These calculated values have been blurred a little, so none is exact

monoclinic HfO2 (P21/c), one Si atom in place of a host Hf atom adjacent to one S atom in place of a host O atom; approximate HSE06 (remark: some electrons of S_O–Si_Hf(-2) may be the host's own; a level of S_O–Si_Hf may be missing); transition level above valence band (0/-2) 5.54 eV